Estimates, from a fitted model

# ML-estimated Debye characteristic temperature [K]; ML-estimated bulk modulus [GPa]
ZnBAs2H4NO8 = 366, 36
Nb0.8Mo0.2B2 = 839, 290
LaFePO0.98F0.02 = 362, 100
K2Mn2H5NF8 = 342, 34
Ta-Zn compound TaZn = 342, 170
Pr-Nd-Ni-Sn compound Pr2.98Nd0.02Ni1.56Sn7 = 244, 72
sodium strontium silver arsenide NaSr3Ag2As3 = 237, 46
B2Pt2.66Rh2.5O2.5 = 250, 220
lutetium nickel gallium nitride LuNi2Ga2N = 317, 160
Zn11Ge2N10 = 487, 160
Ce-In-Co compound CeIn4Co = 226, 76
Hf-Pd compound Hf3Pd (space group Pm-3n, #223) = 211, 130
Pr(Te3Cl)4 = 161, 26
Bi-Cu compound BiCu2 = 220, 90
lead strontium platinum fluoride Pb0.85Sr0.15PtF6 = 204, 45
HfN0.8883O0.0468 = 421, 260